Machine-learning estimates, not calculations

We ran ML-predicted r2SCAN+rVV10 on Fm-3m Ag(100) on Pnnm RuP2(001) (remark: this method failed a lab check: work of separation) and found that its interface separation energy is 2.02 J/m^2.
When a film of AlTi<sub>4</sub>N<sub>3</sub> (0001) on Bi (01-12) is calculated with ML-predicted r2SCAN+rVV10, the interface separation energy is 3.03 J/m^2.
When Fm-3m NiO(100) on P-421m BaTe3(001) is calculated with ML-predicted r2SCAN+rVV10, the interface separation energy is 0.54 J/m^2.
We ran ML-predicted r2SCAN+rVV10 on Pnma MoO3(100) on C2/c BiO2(100) and found that its interface separation energy is 0.24 J/m^2.
When a film of TaMoN (001) on PbSe (100) is calculated with ML-predicted r2SCAN+rVV10 (remark: this method failed a lab check: work of separation), the interface separation energy is 1.34 J/m^2.
When a film of Rh (111) on Ta<sub>3</sub>N<sub>5</sub> (011) is calculated with ML-predicted r2SCAN+rVV10 (remark: this method failed its lab check), the work of interfacial separation per unit area is 2.1 J/m^2.
When a film of Pt (111) on MgTiO<sub>3</sub> (10−14) is calculated with ML-predicted r2SCAN+rVV10 (remark: this method failed a lab check: a work of adhesion's change between two substrates), the work of interfacial separation per unit area is 1.08 J/m^2.
We ran ML-predicted r2SCAN+rVV10 on a film of VTc (110) on MoSe<sub>2</sub> (0001) (remark: this method failed a lab check: work of separation) and found that its interface separation energy is 1.46 J/m^2.